# Surrogate-model predictions for known or invented materials

monoclinic Ag8 La25 Pd15 Sn2 Zn6 (space group C2, no. 5) by ML-DFT-r2SCAN => plasma frequency 1.7 eV
rhombohedral C7 Ga8 Ti1 (space group R-3m, no. 166) by ML-DFT-HSE06 => energy of formation 0.2 eV/atom